Properties predicted by machine learning for possibly hypothetical materials (not simulated directly).

According to ML-r2SCAN+rVV10, V (110) in contact with SiC (110) (zinc blende structure) (remark: this method failed a lab check) has a work of separation W_sep of 4.57 J/m2.
According to ML-r2SCAN+rVV10, Cu (111) in contact with KBr (110) (rock salt type) (remark: this method failed a lab check) has a work of separation W_sep of 0.47 J/m2.
At the ML-r2SCAN+rVV10 level, Pt₃Sn (111) in contact with BaO-ended BaZrO₃ (001) (cubic perovskite type) (remark: this method failed a lab check) shows a work of separation W_sep of 0.97 J/m2.
At the ML-r2SCAN+rVV10 level, In (101) in contact with SrMoO₃ (110) (cubic perovskite type) (remark: this method failed a lab check) shows a work of separation W_sep of 0.96 J/m2.
According to ML-r2SCAN+rVV10, W (110) in contact with LiF (001) (rock salt type) (remark: this method failed a lab check) has a work of separation W_sep of 0.37 J/m2.
At the ML-r2SCAN+rVV10 level, Ta (110) in contact with N-ended TaN (0001) (tungsten carbide structure) (remark: this method failed a lab check) shows a work of separation W_sep of 6.29 J/m2.
According to ML-r2SCAN+rVV10, Zn (0001) in contact with In₂O₃ (110) (bixbyite structure) (remark: this method failed a lab check) has a work of separation W_sep of 1.19 J/m2.
According to ML-r2SCAN+rVV10, Na (110) in contact with MoC (101̄1) (tungsten carbide type) (remark: this method failed a lab check) has a work of separation W_sep of 1.22 J/m2.
At the ML-r2SCAN+rVV10 level, Cu₃Au (111) in contact with MgO (110) (rock salt type) (remark: this method failed a lab check) shows a work of separation W_sep of 1.67 J/m2.
According to ML-r2SCAN+rVV10, Pt₃Sn (111) in contact with CaTiO₃ (100) (orthorhombic perovskite type) (remark: this method failed a lab check) has a work of separation W_sep of 0.87 J/m2.
At the ML-r2SCAN+rVV10 level, Li (110) in contact with Mo₂C (110) (ζ-Fe2N type) (remark: this method failed a lab check) shows a work of separation W_sep of 2.50 J/m2.
At the ML-r2SCAN+rVV10 level, Sb (0001) in contact with Si-ended La₂SiO₅ (010) (X1 oxyorthosilicate type) (remark: this method failed a lab check) shows a work of separation W_sep of 0.33 J/m2.
According to ML-r2SCAN+rVV10, Zn (0001) in contact with Al-ended LiAlO₂ (101) (γ-LiAlO2 type) (remark: this method failed a lab check) has a work of separation W_sep of 0.85 J/m2.
According to ML-r2SCAN+rVV10, Ti(0001) on B-ended AlB2(10−14) (aluminium diboride structure) (remark: this method failed a lab check) has a work of separation W_sep of 4.68 J/m2.
At the ML-r2SCAN+rVV10 level, Cu₃Au (111) in contact with RuB₂ (210) (ruthenium diboride type) (remark: this method failed a lab check) shows a work of separation W_sep of 2.93 J/m2.
At the ML-r2SCAN+rVV10 level, Sn (100) in contact with Pd-ended PdCoO₂ (0001) (delafossite type) (remark: this method failed a lab check) shows a work of separation W_sep of 3.64 J/m2.